Formula, Space group, System, Method, Remark, Result
LaY2Cu2, P4/mbm, -, ML-r2SCAN meta-GGA, -, formation energy from the elements -0.11 eV/atom
Sr3InN3, P4/n, at 300 K, ML-r2SCAN meta-GGA, -, κL (isotopically pure) 2.81 W/m-K
Ba2Bi2O2Te3, C2/m, "neutral O vacancy, O-rich", ML-r2SCAN+rVV10, -, formation energy E_f 3.76 eV
monoclinic FeTa(PO₄)₂(SO₄), Cc, -, ML-HSE06 hybrid DFT, -, high-frequency dielectric constant ε∞ 3.03
Sc4Sb3Se, R-3m, -, ML-r2SCAN meta-GGA, -, estimated bandgap 0.00 eV
tetragonal gallium orthophosphate (GaPO₄), P4̄, Cr-on-Ga substitution (Cr_Ga), ML-r2SCAN with HSE06 band edges, further charges may be stable, (0/−) charge transition level above the VBM 5.49 eV
Ru(0001)/BeAl₂O₄(101), -, -, ML-r2SCAN+rVV10 with HSE06 band edges, -, n-SBH 4.71 eV
monoclinic Ba₃Ca₄ScIO₈, P2/c, "neutral vacant Ca site (Va_Ca), Ca-rich growth conditions", ML-r2SCAN meta-GGA, -, formation energy E_f 7.52 eV
rhombohedral Bi₂Se₃(0001) on hexagonal GaS(0001), -, -, ML-r2SCAN+rVV10, this method failed a lab check, interfacial work of separation 0.23 J m⁻²
a-Ti₀.₅₂La₀.₂₉Si₀.₁₉O₁.₈₅₅, -, -, an ML model of a learned potential, -, mass density (ρ) 4.68 g/cm3
tetragonal H₁₇C₂₀NO, P4/mmm, -, ML-HSE06 hybrid DFT, -, high-frequency dielectric constant ε∞ 2.91
orthorhombic Ni₅ZnAl₂, Pbam, (010) slab, ML-r2SCAN+rVV10, -, γ_surf 2.56 J m⁻²